Surrogate-model predictions for real and hypothetical materials.

ML-DFT (r2SCAN) gives Cr₇Pb₈SiO₃₂ [P1] a hole eff. mass of 5.3 mₑ. ML-DFT (r2SCAN) predicts that the (021) surface of Sc2HfSi [Cmcm] has a vacuum work function of 3.40 eV.